zinc orthosilicate phase II, calculated at 300 K
functional: ML-DFT-r2SCAN
lattice thermal conductivity: 11 W/(m K)